Surrogate-model predictions

Cmcm NiB(010) on Fm-3m LaSb(100) / ML-predicted r2SCAN+rVV10 / ideal work of separation 1.71 J/m²
tantalum nitride (10-10) [P-62m]/D019 trititanium aluminide (0001) junction / ML-predicted r2SCAN+rVV10 / ideal work of separation 6.19 J/m²
hexagonal Pt2Ge(10-11)/hexagonal zinc oxide (10-10) junction / ML-predicted r2SCAN+rVV10 (remark: this method failed a lab check: work of separation) / ideal work of separation 1.71 J/m²
Fm-3m Pt(100) on Fm-3m BaTe(100) / ML-predicted r2SCAN+rVV10 (remark: this method failed a lab check: work of separation) / ideal work of separation 1.82 J/m²